Machine-learning estimates, not calculations

## TiIr3 (110) [Pm-3m]/Ta5B6 (010) [Cmmm]
ML-r²SCAN+rVV10 results
work of separation: 5.8 J/m²

## P4/mmm PdHg(101) on Fm-3m MgO(100)
ML-r²SCAN+rVV10 results
remark: this method failed a lab check: work of separation
work of separation: 0.6 J/m²

## GaAs (110) [F-43m]/CuGaSe2 (103) [I-42d]
ML-r²SCAN+rVV10 results
work of separation: 0.6 J/m²

## Hf3Si2 (110) [P4/mbm]/MgTi2O5 (001) [Cmcm]
ML-r²SCAN+rVV10 results
remark: this method failed a lab check: work of separation
work of separation: 3.1 J/m²

## Sc(0001) on KCl(001) (rock salt structure)
ML-r²SCAN+rVV10 results
remark: this method failed a lab check: a work of adhesion's change between two substrates
work of separation: 0.5 J/m²

## Al (110) [Fm-3m]/Cs2S (100) [Pnma]
ML-r²SCAN+rVV10 results
remark: this method failed a lab check: work of separation
work of separation: 0.3 J/m²

## In(101) on PtSi(111) (MnP structure)
ML-r²SCAN+rVV10 results
remark: this method has passed no lab check, and failed one on pairs that react
work of separation: 1.7 J/m²

## YCu5 (0001) [P6/mmm]/PbSe (111) [Fm-3m]
ML-r²SCAN+rVV10 results
remark: this method failed a lab check: work of separation
work of separation: 1.3 J/m²

## HfGeO4 (112) (scheelite structure)–NiAl (110) interface
ML-r²SCAN+rVV10 results
remark: this method failed a lab check: a work of adhesion's change between two substrates
work of separation: 1.7 J/m²

## HfGe2 (021) [Cmcm]/CuAu (001) [P4/mmm]
ML-r²SCAN+rVV10 results
work of separation: 2.9 J/m²

## LaInO3 (100) (orthorhombic perovskite structure)–Cd (0001) interface
ML-r²SCAN+rVV10 results
remark: this method failed a lab check: a work of adhesion's change between two substrates
work of separation: 0.7 J/m²

## Pt(001) on NbB(111) (CrB structure)
ML-r²SCAN+rVV10 results
remark: this method has passed no lab check, and failed one on pairs that react
work of separation: 5.5 J/m²

## Fm-3m TiC(100) on Fd-3m Ti2C(100)
ML-r²SCAN+rVV10 results
work of separation: 4.6 J/m²

## ScAs (100) [Fm-3m]/CuAlTe2 (103) [I-42d]
ML-r²SCAN+rVV10 results
remark: this method failed a lab check: work of separation
work of separation: 0.4 J/m²

## TaB2 (10-12) [P6/mmm]/Ta3B2 (100) [P4/mbm]
ML-r²SCAN+rVV10 results
work of separation: 4.7 J/m²

## Ag2SiO3 (011) [P2_12_12_1]/PtO2 (010) [Pnnm]
ML-r²SCAN+rVV10 results
work of separation: 1.6 J/m²